Estimates from a network trained on simulations for possibly hypothetical materials:

| crystal | symmetry | method | ρ(300 K) [μΩ·cm] |
|---|---|---|---|
| Ga2ZrRh5B2 | P4/mbm | ML-r²SCAN | 32.4 |
| Ti3Nb2Ga2 | R-3m | ML-PBEsol | 88 |
| Nb5Ge3 | I4/mcm | ML-r²SCAN | 38.5 |
| Sc2FeIr5B2 | P4/mbm | ML-PBEsol | 47 |
| La3SnSi | Cmcm | ML-r²SCAN | 140 |
| CoBe3 | I4/mmm | ML-r²SCAN | 10.7 |
| LaNiGeH | P4/nmm | ML-PBEsol+SOC | 40.3 |
| ErHf2Al4Zn2Ni19 | R3 | ML-r²SCAN | 34.1 |
| Er6P16Al7 | Fm-3m | ML-r²SCAN | 74 |
| Hf3BeZn5 | P-62m | ML-r²SCAN | 44.3 |
| YGe2 | Fd-3m | ML-PBEsol | 41.1 |
| Hf3Al3C5 | P63/mmc | ML-PBEsol | 17.0 |
| KAg3Ge2C9 | Cm | ML-r²SCAN | 15.6 |
| LuPtMg | P-62m | ML-PBEsol+SOC | 44.9 |
| LaMg4Cu | P-62m | ML-r²SCAN | 41.2 |
| MgRh6Zn5 | P-3m1 | ML-r²SCAN | 5.4 |